## interface between TiAl3 and 3C-SiC(110)
ML-r2SCAN meta-GGA results
interface energy: 2.31 J/m²

## amorphous aluminum silicon lanthanum oxynitride (Si/(Al+Si+La) = 0.36, La/(Al+Si+La) = 0.06, N/(N+O) = 0.4)
ML-r2SCAN meta-GGA results
remark: a learned potential made the glass
static dielectric constant: 9.7